amorphous Ge39Sb37Te24 was studied in ML-r2SCAN+rVV10 (remark: a learned potential made the glass), where its E_form equals 0.1 eV/atom.